Estimates, from a fitted model

Columns: ML-estimated Young's modulus [GPa]; ML-estimated melting point [K]; ML-estimated bulk modulus K [GPa]; ML-estimated volume per atom [Å^3]
Bi0.1Tl0.9: 18 520 34 28.9
Fe2.82Mn0.03Al0.05O4: 190 1700 200 10.20
Ga6As: 80 520 55 20.8
Ti0.39Ta0.58Cr0.0255Mn0.0045C: 511 3300 300 10.76
GeSi2Y5: 130 2100 74 24.4
Pt2.83Rh1.17: 230 1900 270 14.69
Cs2Yb2Si2Bi6S17: 46 1200 35 26.4
Co2O3: 290 1800 240 8.95